# A fitted model's guesses for materials that may not exist (not simulated directly)

Formula & Symmetry & Functional & Average electron effective mass [m_e] \\
\hline
ordered Ba$_{0.5}$Ca$_{0.5}$SiSbAs & No. 122 & ML-HSE06 with spin-orbit coupling where it matters, over all directions & 0.4 \\
Mg$_{2}$CdS$_{3}$ & No. 36 & ML-HSE06 with spin-orbit coupling where it matters, over all directions & 0.27 \\